Task: estimate the ML model of a dielectric-dependent hybrid + spin-orbit coupling result for the LaScO3/Ba0.5Sr0.5TiO3 heterojunction on Ba0.5Sr0.5HfO3(001) (remark: this method failed a lab check).
Answer: VBO (LaScO3 relative to Ba0.5Sr0.5TiO3) -0.5 eV

Q: What does ML-HSE06 + spin-orbit coupling give for the AlSb/In0.4375Ga0.5625As0.25P0.75 heterojunction on InP(001) (remark: this method failed a lab check)?
A: The VBO (AlSb relative to In0.4375Ga0.5625As0.25P0.75) is 0.6 eV.

Q: What does ML-r2SCAN+rVV10 give for the (211) surface of LiZnP in F-43m?
A: The surface energy is 1.0 J m⁻².

Q: What does ML-HSE06 give for EuV(PO4)2 in C2/m?
A: The estimated electronic band gap is 1.1 eV.

Task: estimate the ML-r2SCAN with HSE06's shift result for glassy TeON (37.8 at.% Te, 35.5 at.% O and 26.7 at.% N) (remark: a learned potential made the glass; this method failed a lab check).
Answer: estimated band gap energy by the Tauc method 2.5 eV

Task: estimate the ML-r2SCAN+rVV10 with HSE06 band edges result for tetragonal NaMgAs(001) deposited on B1 MgO(100).
Answer: VBO (NaMgAs relative to MgO) 2.8 eV

Task: estimate the ML-r2SCAN+rVV10 result for a film of body-centered cubic Nb(111) on B2 NdZn(111) (remark: this method failed a lab check).
Answer: work per unit area to separate the interface into two free surfaces 3.3 J m⁻²

Q: What does ML-r2SCAN+rVV10 give for Cs2NaBr3 in Immm?
A: The average electron effective mass is 0.4 m_e.

Task: estimate the ML-r²SCAN result for LiTi8H3N12 in Pmm2.
Answer: estimated electronic band gap 0.9 eV

Q: What does ML-r2SCAN+rVV10 give for Ga3AsSSe2 in Cm (remark: without LO-TO splitting)?
A: The highest-frequency Γ mode without LO–TO splitting is 363 1/cm.

Q: What does ML-r²SCAN give for Mg3Al4Au in Pmmm?
A: The incompressibility is 71 GPa.

Q: What does an ML model of a dielectric-dependent hybrid + spin-orbit coupling give for the YInO3/Sr0.5Pb0.5TiO3 heterojunction on SrSn0.25Ti0.75O3(001) (remark: this method failed a lab check)?
A: The CBO (Sr0.5Pb0.5TiO3 relative to YInO3) is -1.5 eV.

Q: What does ML-r2SCAN+rVV10 give for the Ba_Bi–Bi_Ba double antisite in BaBi3 in C2/m (charge: 0)?
A: The energy cost of swapping two nearby atoms is 1.5 eV.

Task: estimate the ML-r²SCAN result for Gd2MnGe2(112) in C2/c.
Answer: surface energy 1.2 J m⁻²

Q: What does ML-r2SCAN and HSE06 give for CaScCuO2(GaO3) in P4bm?
A: The electronic dielectric constant is 4.1.

Task: estimate the ML-PBEsol result for K3Na3Ta3Zn6Mo3O22 in P-4m2.
Answer: shear modulus 79 GPa